These calculated values have been blurred a little, so none is exact

With approximate HSE06, we obtain for a defect pair of a native O interstitial and Al substituting for Ga in monoclinic Ga₂O₃ an E_b for neutral defects (> 0 is attractive) of 0.56 eV. Calculations on a defect pair of an O vacancy defect and K substituting for Sn in tetragonal SnO with approximate HSE06 yield an E_b for neutral defects (> 0 is attractive) of 0.42 eV. With approximate HSE06, we obtain for a defect pair of S substituting for C and B substituting for C in 4H-SiC an E_b for neutral defects (> 0 is attractive) of 2.7 eV. Calculations on a defect pair of In substituting for Ga and C substituting for Ga in GaN with approximate HSE06 yield an E_b for E_F at the CBM (> 0 is attractive) of 0.43 eV. With approximate HSE06, we obtain for a defect pair of F at an interstitial site and Mg substituting for Hf in monoclinic HfO₂ (P2₁/c, No. 14) (remark: Mg_Hf–F_i(-1) can rearrange into a lower defect; Mg_Hf–F_i can rearrange into a lower defect; F_i can rearrange into a lower defect) an E_b for (Mg_Hf-Fᵢ)¹⁻ from Mg_Hf⁰ + Fᵢ¹⁻ (> 0 is attractive) of 1.44 eV. Calculations on Au on Si's site next to interstitial Li in diamond cubic Si (Fd-3m) with approximate HSE06 yield an E_b for (Au_Si-Liᵢ)⁰ from Au_Si¹⁻ + Liᵢ¹⁺ (> 0 is attractive) of 0.97 eV. With approximate HSE06, we obtain for a defect pair of Mg substituting for Si and F substituting for O in alpha-quartz SiO₂ (P3₂21, No. 154) (remark: the host may rearrange around F_O(0); the host may rearrange around Mg_Si(0)) an E_b for neutral defects (> 0 is attractive) of 6.99 eV. Calculations on Sr on Zr's site next to a vacancy of O in monoclinic ZrO2 (P21/c) with approximate HSE06 yield an E_b for E_F at the CBM (> 0 is attractive) of 0.17 eV. With approximate HSE06, we obtain for a defect pair of Si substituting for As and Mg substituting for Ga in GaAs an E_b for (Mg_Ga-Si_As)⁰ from Mg_Ga¹⁻ + Si_As¹⁻ + 2 h⁺ (> 0 is attractive) of 0.12 eV. Calculations on a defect pair of O substituting for P and N substituting for P in GaP with approximate HSE06 yield an E_b for E_F at the CBM (> 0 is attractive) of 0.43 eV. Calculations on a defect pair of a B vacancy defect and Si substituting for B in cubic BAs with approximate HSE06 yield an E_b for E_F at the CBM (> 0 is attractive) of 2 eV. Calculations on a defect pair of F substituting for O and F substituting for O in rhombohedral perovskite AlLaO₃ with approximate HSE06 yield an E_b for E_F at midgap (> 0 is attractive) of -0.27 eV. Calculations on a defect pair of Zr substituting for Sc and N substituting for O in cubic Sc₂O₃ with approximate HSE06 yield an E_b for (N_O-Zr_Sc)²⁺ from N_O¹⁺ + Zr_Sc¹⁺ (> 0 is attractive) of -0.56 eV. Calculations on a defect pair of Mg substituting for B and C substituting for B in h-BN (P6₃/mmc, No. 194) with approximate HSE06 yield an E_b for (C_B-Mg_B)⁰ from C_B¹⁺ + Mg_B¹⁻ (> 0 is attractive) of 1.97 eV. With approximate HSE06, we obtain for a defect pair of a Si antisite on the N site and B substituting for Si in β-Si₃N₄ (P6₃/m, No. 176) (remark: B_Si–Si_N(-2) can rearrange into a lower defect; B_Si–Si_N can rearrange into a lower defect) an E_b for (B_Si-Si_N)²⁻ from B_Si¹⁻ + Si_N¹⁻ (> 0 is attractive) of 0.19 eV. With approximate HSE06, we obtain for a defect pair of Ga substituting for Al and Ga substituting for Al in alpha-Al₂O₃ (R-3c, No. 167) an E_b for (Ga_Al-Ga_Al)⁰ from Ga_Al⁰ + Ga_Al⁰ (> 0 is attractive) of -0.11 eV.